Estimated by a model fitted to DFT

| Formula | Functional | Remark | Work of separation (WoS) [J/m2] |
|---|---|---|---|
| tetragonal NbPd3 (101) covered by tetragonal TaTe4 (100) | ML-predicted r2SCAN+rVV10 | - | 2.45 |
| trigonal BaMg2P2 (10-11) covered by hexagonal Ta2AlC (0001) | ML-predicted r2SCAN+rVV10 | this method failed a lab check: work of separation | 1.88 |
| I4/mmm ZrH2(101) on F-43m DyNiSb(110) | ML-predicted r2SCAN+rVV10 | this method failed a lab check: work of separation | 1.82 |
| Fm-3m Co2MnSn(110) on P4/nmm ZrS(001) | ML-predicted r2SCAN+rVV10 | - | 1.57 |
| hexagonal C (0001) covered by cubic FeNi3 (110) | ML-predicted r2SCAN+rVV10 | - | 0.93 |
| tetragonal NbAs (001) covered by cubic La (111) | ML-predicted r2SCAN+rVV10 | - | 3.38 |
| Fm-3m Ca(110) on P4/nmm SnO(001) | ML-predicted r2SCAN+rVV10 | this method failed a lab check: work of separation | 0.68 |
| cubic SrHg (111) covered by bcc Nb (111) | ML-predicted r2SCAN+rVV10 | - | 2.11 |
| P6/mmm AlB2(0001) on Pm-3m Ti3InN(111) | ML-predicted r2SCAN+rVV10 | - | 5.47 |
| tetragonal BaO2 (110) covered by orthorhombic V3B4 (001) | ML-predicted r2SCAN+rVV10 | this method failed a lab check: work of separation | 4.07 |
| ferroelectric orthorhombic ZrO2 (110) covered by tetragonal LaCuOSe (100) | ML-predicted r2SCAN+rVV10 | - | 1.41 |
| orthorhombic Ir3Si4 (100) covered by tetragonal TiGa3 (101) | ML-predicted r2SCAN+rVV10 | - | 2.95 |